Learned estimates of DFT results for materials that may not exist:

ML-DFT (r2SCAN) run on V3Sn/AlSb(001) Schottky contact finished: interface energy = 0.99 J/m²
ML-DFT (r2SCAN) run on Ag4B9Se9 (P-1) finished: hole mass = 1.02 m_e
ML-HSE06 with spin–orbit coupling run on AlxGa1−xN (x = 0.3125)/In0.3125Al0.625Ga0.0625N heterojunction, coherently strained to (0001)-oriented GaN (remark: this method failed a lab check) finished: electron barrier from the first layer into the second = -0.61 eV
ML-r2SCAN+rVV10 run on Sr2NpSe2S2 (Pbam, orthorhombic) finished: formation energy = -2.16 eV/atom
ML-DFT (r2SCAN) run on CaAu2F8 (I422, tetragonal) finished: hole mass = 4.9 m_e
ML-DFT (r2SCAN) run on GdScO3 (Ibca, orthorhombic), (111) facet finished: ionization potential = 5.68 eV
ML-DFT (r2SCAN) run on Li6TaTe3SI3 (P21212) finished: shear modulus = 5.7 GPa
ML-DFT (r2SCAN) run on SnGeS2 (Cc, monoclinic) finished: mean lattice thermal conductivity with one isotope of each element at 300 K by the Boltzmann equation in r2SCAN = 1.64 W/(m K)
ML-DFT (r2SCAN) run on Nb11TcSb24 (C2, monoclinic) finished: shear modulus = 67 GPa
ML-DFT (r2SCAN) run on Th3CsTe3 (I4132, cubic), pair of Te_Cs and Cs_Te antisite defects, charge: 0 finished: energy to exchange two nearby atoms = 2.71 eV
ML-DFT (r2SCAN) run on amorphous Co79Al13P8 oxide (remark: a learned potential made the glass) finished: static dielectric constant = 11.5
ML-r2SCAN+rVV10 run on Li2H6N2ClF (Pmma, orthorhombic) finished: electron effective mass = 0.54 m_e
ML-r2SCAN+D3 run on amorphous As26Si16Se38S20 (remark: a learned potential made the glass) finished: predicted gap without tail states = 2.06 eV
ML-DFT (r2SCAN) run on Zn3Al on amorphous Al2O3 (remark: a learned potential made the glass; this method failed a lab check) finished: effective work function = 3.74 eV
an ML model of a dielectric-dependent hybrid with spin–orbit coupling run on Ca0.5Pb0.5HfO3/Ba0.5Ca0.5TiO3 on CaSnO3(001) (remark: this method failed a lab check) finished: hole barrier from the first layer into the second = 0.93 eV
ML-DFT (r2SCAN) run on ZrTiCuGa (F-43m, cubic) finished: plasma frequency = 2.29 eV
ML-DFT (r2SCAN) run on Rb2U2W2O13 (P-1, triclinic) finished: electron effective mass = 27.3 m_e
ML-r2SCAN+rVV10 run on CsNa2As (Pmmn, orthorhombic) finished: electron effective mass = 0.152 m_e
ML-DFT (r2SCAN) run on amorphous Mg0.42Si0.36Ti0.22O1.58 (remark: a learned potential made the glass) finished: formation energy = -2.98 eV/atom
ML-r2SCAN+rVV10 run on bilayer V2BSe2 (remark: this method failed a lab check) finished: work of separation = 0.380 J/m²
ML-DFT (r2SCAN) run on MoO3 (Pbcn, orthorhombic), (010) facet, from the bulk band edges finished: ionization potential = 8.60 eV
ML-r2SCAN and HSE06 run on Li7PoB3O10 (R3, rhombohedral) finished: static dielectric constant = 9.0
an ML model of the study of a defect (r2SCAN, against HSE06's band edges) run on Bi2S3 (C2/m, monoclinic), interstitial Zn (Zn_i) (remark: further charges may be stable) finished: defect's formation energy in mid-gap, under the growth that favours it = -0.25 eV
ML-r2SCAN+rVV10 run on C12Na28O4P2PtS4 (P-1, triclinic) finished: predicted band gap = 1.07 eV